- melt-quenched amorphous Ge$_{0.84}$Ta$_{0.11}$Mg$_{0.05}$O$_{1.774}$N$_{0.154}$: ML-r2SCAN (remark: a learned potential made the glass) formation energy -2.10 eV/atom
- amorphous Sb48Y39Al13 oxide: ML-r2SCAN (remark: a learned potential made the glass) formation energy -2.67 eV/atom
- amorphous Si56Al35La9 oxide: ML-r2SCAN (remark: a learned potential made the glass) formation energy -3.06 eV/atom
- melt-quenched amorphous Si$_{10}$As$_{18}$Te$_{31}$Se$_{41}$ (at.%): ML-r2SCAN+D3 (remark: a learned potential made the glass) formation energy -0.06 eV/atom
- melt-quenched amorphous AlO$_{0.766}$N$_{0.49}$: ML-r2SCAN (remark: a learned potential made the glass) formation energy -2.30 eV/atom
- Si-Ta-O glass (cation ratio Si:Ta = 60:40): ML-r2SCAN (remark: a learned potential made the glass) formation energy -2.92 eV/atom
- melt-quenched amorphous Ga$_{16}$Ge$_{24}$Te$_{60}$ (at.%): ML-r2SCAN+D3 (remark: a learned potential made the glass) formation energy -0.07 eV/atom
- amorphous Ge32Si12Sb8Te23Se25: ML-r2SCAN+D3 (remark: a learned potential made the glass) formation energy -0.04 eV/atom
- melt-quenched amorphous Ge$_{0.65}$Sr$_{0.35}$O$_{1.061}$N$_{0.393}$: ML-r2SCAN (remark: a learned potential made the glass) formation energy -2.00 eV/atom
- melt-quenched amorphous Ga$_{20}$As$_{29}$Te$_{7}$S$_{44}$ (at.%): ML-r2SCAN+D3 (remark: a learned potential made the glass) formation energy -0.30 eV/atom
- amorphous As39Ge6Si9S46: ML-r2SCAN+D3 (remark: a learned potential made the glass) formation energy -0.19 eV/atom
- amorphous As47La28Y25 oxide: ML-r2SCAN (remark: a learned potential made the glass) formation energy -2.89 eV/atom
- melt-quenched amorphous (La$_{2}$O$_{3}$)$_{0.524}$(SrO)$_{0.413}$(Y$_{2}$O$_{3}$)$_{0.063}$: ML-r2SCAN (remark: a learned potential made the glass) formation energy -3.14 eV/atom
- amorphous As56Si9Se35: ML-r2SCAN+D3 (remark: a learned potential made the glass) formation energy -0.04 eV/atom
- amorphous Ga23Ge4Te63S10: ML-r2SCAN+D3 (remark: a learned potential made the glass) formation energy -0.18 eV/atom
- melt-quenched amorphous (SiO$_{2}$)$_{0.758}$(La$_{2}$O$_{3}$)$_{0.168}$(Al$_{2}$O$_{3}$)$_{0.075}$: ML-r2SCAN (remark: a learned potential made the glass) formation energy -3.18 eV/atom
- melt-quenched amorphous (SiO$_{2}$)$_{0.77}$(SrO)$_{0.23}$: ML-r2SCAN (remark: a learned potential made the glass) formation energy -3.02 eV/atom
- melt-quenched amorphous (Al$_{2}$O$_{3}$)$_{0.486}$(Ta$_{2}$O$_{5}$)$_{0.383}$(SiO$_{2}$)$_{0.131}$: ML-r2SCAN (remark: a learned potential made the glass) formation energy -3.02 eV/atom
- melt-quenched amorphous Ge$_{10}$Si$_{11}$Se$_{50}$S$_{29}$ (at.%): ML-r2SCAN+D3 (remark: a learned potential made the glass) formation energy -0.21 eV/atom
- melt-quenched amorphous Si$_{14}$Sb$_{29}$Se$_{57}$ (at.%): ML-r2SCAN+D3 (remark: a learned potential made the glass) formation energy -0.24 eV/atom
- amorphous La52Mg26Si22 oxide: ML-r2SCAN (remark: a learned potential made the glass) formation energy -3.36 eV/atom
- melt-quenched amorphous Si$_{12}$As$_{26}$Se$_{62}$ (at.%): ML-r2SCAN+D3 (remark: a learned potential made the glass) formation energy -0.16 eV/atom
- melt-quenched amorphous (SiO$_{2}$)$_{0.658}$(La$_{2}$O$_{3}$)$_{0.235}$(Al$_{2}$O$_{3}$)$_{0.107}$: ML-r2SCAN (remark: a learned potential made the glass) formation energy -3.27 eV/atom
- melt-quenched amorphous Si$_{0.42}$Sr$_{0.39}$Y$_{0.19}$O$_{0.888}$N$_{0.418}$: ML-r2SCAN (remark: a learned potential made the glass) formation energy -2.61 eV/atom